Machine-learning estimates, not calculations

The B_La-Mg_La complex in hexagonal La2O3 was studied in surrogate HSE06, where its binding energy evaluated at mid-gap equals 0.28 eV.